ML estimates for possibly hypothetical materials.

Task: estimate the ML-DFT-HSE06 result for LaYB2S6 (P21/m).
Answer: predicted electronic band gap 2.83 eV

Task: estimate the ML-r2SCAN+U result for the (001) surface plane of aluminum manganese oxide (Al3MnO6) (P21/m, no. 11).
Answer: VBM depth below vacuum 6.43 eV

Task: estimate the ML-r2SCAN+rVV10 result for SrCr2O4 (Pmmn).
Answer: electron effective mass m* 1.92 mₑ

Q: What does ML-r2SCAN with HSE06 band edges give for an arsenic-on-boron antisite in Al7BAs8 (Cm, no. 8) (remark: further charges may be stable)?
A: The ε(-/0) − Ev is 1.70 eV.

Task: estimate the ML-DFT-r2SCAN result for PbAs2S6 (Fdd2).
Answer: ε_elec from r2SCAN 5.88

Q: What does ML-DFT-HSE06 give for indium platinum selenide (In2Pt2Se5) (P42/m, no. 84)?
A: The predicted electronic band gap is 1.55 eV.

Task: estimate the ML-DFT-r2SCAN result for Zn3Cd12Te2Se9O4 (R3m).
Answer: formation energy -0.83 eV atom⁻¹

Task: estimate the ML-DFT-HSE06 result for Al on Ti's site in TiAs2O7 (C2/c) (remark: further charges may be stable).
Answer: ε(-/0) − Ev 0.81 eV

Task: estimate the ML-r2SCAN+rVV10 result for the (010) surface plane of potassium manganese sulfide (K2Mn2S5) (C2/c, no. 15).
Answer: γ_surf 0.33 J/m2

Q: What does ML-r2SCAN, quasi-harmonic to first order give for Li5Hf6NpN11 (C2/m)?
A: The r²SCAN orientation-averaged coefficient of linear thermal expansion at 300 K is 10.0 10⁻⁶/K.

Q: What does ML-HSE06 + spin-orbit coupling give for the interface of In0.1875Al0.625Ga0.1875As with In0.75Ga0.25As0.4375P0.5625 on GaAs(001) (remark: this method failed a lab check)?
A: The VBM of In0.1875Al0.625Ga0.1875As relative to In0.75Ga0.25As0.4375P0.5625 is -0.19 eV.

Q: What does ML-r2SCAN+rVV10 with HSE06 band edges give for the RbF(100) (Fm-3m)/KInTe2(100) (I4/mcm) heterojunction?
A: The VBM of RbF relative to KInTe2 is -2.21 eV.